Estimated by a model fitted to DFT

Be(0001) deposited on rock salt-structured VC(110) by ML-r2SCAN+rVV10 (remark: this method has passed no lab check, and failed one on pairs that react) → ideal work of separation (W_sep) 4.22 J/m²